{"compound": "monolayer PtTe2 on As(0001)", "method": "ML-r²SCAN+rVV10 with HSE06 band edges", "remark": "this method failed a lab check", "electron barrier [eV]": 0.44}
{"compound": "monoclinic MgGaTiN3", "space_group": "Cc", "method": "ML-r2SCAN", "remark": "without LO-TO splitting", "top optical phonon [cm⁻¹]": 768}